Machine-learning estimates, not calculations

- 3C-SiC, Co(i) [+1]: ML-predicted r2SCAN migration energy 2.77 eV